Surrogate-model predictions

ML-predicted r2SCAN+rVV10 gives FePt(001) on LaGaO3(110) (remark: this method failed a lab check: work of separation) a work of separation (WoS) of 1.55 J m-2.

ML-predicted r2SCAN+rVV10 predicts that Pd2Ge(10-10) on V2AlC(0001) has a work of separation (WoS) of 4.22 J m-2.